Estimated by a model fitted to DFT

crystal & functional & remark & W$_{sep}$ [J/m²] \\
\hline
hexagonal MoC(11$\bar{2}$0)/fcc Al(111) & ML-r2SCAN+rVV10 & - & 3.85 \\
monoclinic As$_2$Se$_3$(010)/rhombohedral BaSiF$_6$(11$\bar{2}$0) & ML-r2SCAN+rVV10 & - & 0.24 \\
I4/mcm Hf2Si(001) on P41212 Ti5Si4(001) & ML-r2SCAN+rVV10 & - & 4.17 \\
Ruddlesden-Popper Ba$_2$ZrS$_4$(001)/tetragonal AcOBr(001) & ML-r2SCAN+rVV10 & - & 0.22 \\
tetragonal Ni$_2$B(101)/cubic HfN(100) & ML-r2SCAN+rVV10 & - & 3.61 \\
bcc Ta(110)/orthorhombic AuSn$_4$(001) & ML-r2SCAN+rVV10 & - & 2.94 \\
cubic ScPd$_3$(110)/monoclinic Pt$_5$Se$_4$(001) & ML-r2SCAN+rVV10 & - & 2.02 \\
I4/mmm Y2BiO2(101) on R-3c TeO3(11-20) & ML-r2SCAN+rVV10 & this method failed a lab check: work of separation & 3.55 \\
trigonal NiTe$_2$(0001)/hexagonal Ti$_5$Si$_3$(0001) & ML-r2SCAN+rVV10 & - & 2.29 \\
tetragonal Ta$_3$B$_2$(110)/tetragonal BaAu$_2$O$_4$(112) & ML-r2SCAN+rVV10 & this method failed a lab check: work of separation & 6.88 \\
fcc Cu(110)/rhombohedral InF$_3$(01$\bar{1}$2) & ML-r2SCAN+rVV10 & this method failed a lab check: work of separation & 0.99 \\
Sc(0001)/B-type pentoxide-type Nb$_2$O$_5$(111) interface & ML-r2SCAN+rVV10 & this method failed a lab check: a work of adhesion's change between two substrates & 3.64 \\
I41/amd YSi2(101) on P63/mmc Re(0001) & ML-r2SCAN+rVV10 & - & 3.83 \\
orthorhombic perovskite NaMgF$_3$(010)/cubic NaCl(110) & ML-r2SCAN+rVV10 & - & 0.55 \\
NiAs-type RhTe(10$\bar{1}$0)/hexagonal YCuO$_2$(11$\bar{2}$0) & ML-r2SCAN+rVV10 & this method failed a lab check: work of separation & 0.69 \\
tetragonal V$_5$Si$_3$(100)/rock-salt CdO(100) & ML-r2SCAN+rVV10 & this method failed a lab check: work of separation & 3.7 \\
cubic LaMg$_2$(111)/tetragonal NbPd$_3$(112) & ML-r2SCAN+rVV10 & - & 2.87 \\
cubic TaC(100)/cubic VN(100) & ML-r2SCAN+rVV10 & - & 1.66 \\
cubic Nb$_3$Al$_2$C(110)/tetragonal SrMoO$_4$(101) & ML-r2SCAN+rVV10 & this method failed a lab check: work of separation & 1.2 \\
rhombohedral BiI$_3$(01$\bar{1}$2)/α-SrTa$_2$O$_6$(100) & ML-r2SCAN+rVV10 & - & 0.43 \\
orthorhombic ZrSi(010)/hexagonal PtSn(10$\bar{1}$0) & ML-r2SCAN+rVV10 & - & 1.69 \\
cubic CsAu(110)/cubic LuNiSb(110) & ML-r2SCAN+rVV10 & - & 1.31 \\
Cmcm ZrGe2(010) on P-6m2 WC(10-10) & ML-r2SCAN+rVV10 & - & 3.61 \\
R-3m RbHoO2(10-11) on I4/mmm Sr3Ti2O7(001) & ML-r2SCAN+rVV10 & - & 0.48 \\